{"compound": "glassy Ge₁₃Te₆₆Se₂₁ (at.%)", "method": "ML-r2SCAN", "remark": "a learned potential made the glass", "dielectric constant κ (static)": 25.1}
{"compound": "glassy Si₀.₅₃Al₀.₂₈Y₀.₁₉O₀.₇₁N₀.₇₁", "method": "ML-r2SCAN", "remark": "a learned potential made the glass", "dielectric constant κ (static)": 10.4}
{"compound": "glassy HfO₂–SiO₂ (96 mol% HfO₂, 4 mol% SiO₂)", "method": "ML-r2SCAN", "remark": "a learned potential made the glass", "dielectric constant κ (static)": 18.5}
{"compound": "glassy SiO₂–HfO₂ (78 mol% SiO₂, 22 mol% HfO₂)", "method": "ML-r2SCAN", "remark": "a learned potential made the glass", "dielectric constant κ (static)": 5.51}